Task: estimate the ML-r²SCAN result for Hf2ZrNi3PdCu4 [Pm].
Answer: predicted bandgap energy 0.00 eV